CuVSbO6 (P21/c); ML-r2SCAN+U; magnetic energy difference ΔE = E_other − EFM (lowest-energy other order) -4 meV per magnetic atom
Fe7Nb (C2/m); ML-r2SCAN; magnetic energy difference ΔE = E_other − EFM (lowest-energy other order) 90 meV per magnetic atom